Machine-learning estimates, not calculations

[estimated HSE06] 4H-SiC, complex of substitutional Al on the C sublattice and Ti on the Si site (remark: shallow levels aren't counted): transition level above valence band (+2/+1) = 0.33 eV
[surrogate HSE06] HfZrO4 in Pc, Na-on-Zr substitution next to a single Zn atom replacing Hf, an ordered alloy (remark: shallow levels aren't counted): -1/-2 level, VBM-referenced = 1.38 eV
[ML-predicted HSE06] monoclinic HfO2 in P21/c, nearest-neighbour pair of a single Ni interstitial and the Si-on-Hf substitution (remark: shallow levels aren't counted): thermodynamic +1/0 level above the valence band = 3.21 eV
[ML-estimated HSE06] monoclinic ZrO2, Cl at an O site next to a Zn atom occupying a Zr site (remark: shallow levels aren't counted): thermodynamic +1/-1 level above the valence band = 1.16 eV
[estimated HSE06] bixbyite In2O3 in Ia-3, complex of Sc at an In site and a Sr_In substitution (remark: shallow levels aren't counted): E(0/-1) − E_VBM = 0.88 eV
[ML-predicted HSE06] wurtzite GaN, Mg on Ga's site next to interstitial Cr (remark: shallow levels aren't counted): transition level for +1/0 relative to the VBM = 2.25 eV
[surrogate HSE06] sapphire (Al2O3), O_Al-Y_Al pair (remark: shallow levels aren't counted): ε(-4/-5) referenced to the valence band edge = 7.55 eV
[ML-predicted HSE06] diamond cubic Si in Fd-3m, single Ni interstitial in the first coordination shell of interstitial Mn (remark: shallow levels aren't counted): ε(+2/+1) − E_V = 0.3 eV